Estimates for ideal, clean interfaces

* P63/mmc Hf2S(10-10) on Fm-3m CaF2(111): ML-predicted r2SCAN+rVV10 (remark: this method failed a lab check: work of separation) work of separation 0.75 J m⁻²
* Pm-3m LaPb3(111) on P-6m2 MoP(0001): ML-predicted r2SCAN+rVV10 work of separation 2.83 J m⁻²
* film of cubic Co(111) on cubic TiW(111) [bcc (111)]: ML-predicted r2SCAN+rVV10 work of separation 4.06 J m⁻²
* Fm-3m TaC(100) on F-43m NbRuSb(110): ML-predicted r2SCAN+rVV10 (remark: this method failed a lab check: work of separation) work of separation 2.18 J m⁻²
* Fm-3m HoAs(100) on P-4m2 Si3Ge(112) [diamond structure (110)]: ML-predicted r2SCAN+rVV10 (remark: this method failed a lab check: work of separation) work of separation 1.34 J m⁻²
* Fd-3m NdPt2(110) on P6/mmm TaB2(0001): ML-predicted r2SCAN+rVV10 work of separation 4.29 J m⁻²
* film of hexagonal Sm(0001) on orthorhombic BaAg2(011): ML-predicted r2SCAN+rVV10 work of separation 1.43 J m⁻²
* film of trigonal Ta2C(10-10) on hexagonal YSi2(11-20): ML-predicted r2SCAN+rVV10 work of separation 3.73 J m⁻²
* film of hexagonal TaS2(0001) on orthorhombic ScSi(001): ML-predicted r2SCAN+rVV10 work of separation 1.38 J m⁻²
* film of hexagonal LaGa2(10-12) on cubic Na(110): ML-predicted r2SCAN+rVV10 work of separation 1.16 J m⁻²
* Pm-3m LaMg(111) on Fddd RuGa2(001): ML-predicted r2SCAN+rVV10 (remark: this method failed a lab check: work of separation) work of separation 2.59 J m⁻²
* I4/m Ti4O5(100) on P-4m2 InGaSb2(001) [zincblende (100)]: ML-predicted r2SCAN+rVV10 (remark: this method failed a lab check: work of separation) work of separation 1.61 J m⁻²
* film of cubic TaC(100) on cubic InTe(110): ML-predicted r2SCAN+rVV10 work of separation 1.1 J m⁻²
* film of cubic PdAs2(111) on rhombohedral Bi4Te3(10-14): ML-predicted r2SCAN+rVV10 (remark: this method failed a lab check: work of separation) work of separation 1.31 J m⁻²
* film of orthorhombic Ag3Sn(100) on orthorhombic V2C(010): ML-predicted r2SCAN+rVV10 work of separation 2.5 J m⁻²
* film of hexagonal MoN(11-20) on rhombohedral InF3(01-12): ML-predicted r2SCAN+rVV10 (remark: this method failed a lab check: work of separation) work of separation 2 J m⁻²
* Fm-3m Al(111) on R-3m SrNiF6(11-20): ML-predicted r2SCAN+rVV10 (remark: this method failed a lab check: work of separation) work of separation 3.39 J m⁻²
* film of cubic AuZn(100) on hexagonal BeO(10-10): ML-predicted r2SCAN+rVV10 (remark: this method failed a lab check: work of separation) work of separation 0.8 J m⁻²
* film of cubic FeNi3(110) on orthorhombic InS(100): ML-predicted r2SCAN+rVV10 (remark: this method failed a lab check: work of separation) work of separation 2.3 J m⁻²
* film of cubic SrHg(111) on cubic TbMg(111): ML-predicted r2SCAN+rVV10 work of separation 2.26 J m⁻²
* film of cubic LaH2(111) on cubic Ti3InN(111): ML-predicted r2SCAN+rVV10 work of separation 2 J m⁻²
* film of cubic YNi2(100) on cubic AcH2(111): ML-predicted r2SCAN+rVV10 work of separation 1.98 J m⁻²
* film of tetragonal Ta2Ni(101) on hexagonal WC(11-20): ML-predicted r2SCAN+rVV10 work of separation 5.3 J m⁻²
* P-31m BaSb2O6(10-12) on I-42m Cu2ZnGeS4(001): ML-predicted r2SCAN+rVV10 work of separation 0.87 J m⁻²
* Pnma PtSi(100) on P63mc PbI2(0001) [4H polytype]: ML-predicted r2SCAN+rVV10 (remark: this method failed a lab check: work of separation) work of separation 0.3 J m⁻²
* film of cubic Ni3Si(100) on hexagonal MgMoN2(0001): ML-predicted r2SCAN+rVV10 (remark: this method failed a lab check: work of separation) work of separation 2.51 J m⁻²
* film of cubic Ta(110) on cubic RbCl(110): ML-predicted r2SCAN+rVV10 (remark: this method failed a lab check: work of separation) work of separation 0.48 J m⁻²
* film of tetragonal AgInS2(110) on orthorhombic DyCl3(010): ML-predicted r2SCAN+rVV10 work of separation 0.22 J m⁻²
* film of cubic PtSn2(111) on rhombohedral Y6WO12(11-20): ML-predicted r2SCAN+rVV10 (remark: this method failed a lab check: work of separation) work of separation 0.82 J m⁻²
* film of hexagonal Ti2InN(0001) on rhombohedral YOF(0001): ML-predicted r2SCAN+rVV10 (remark: this method failed a lab check: work of separation) work of separation 0.9 J m⁻²
* Cmmm Ta5B6(010) on Imma Ca3GeO(121): ML-predicted r2SCAN+rVV10 (remark: this method failed a lab check: work of separation) work of separation 1.81 J m⁻²
* film of cubic BN(100) on orthorhombic Cs2S3(010): ML-predicted r2SCAN+rVV10 work of separation 0.86 J m⁻²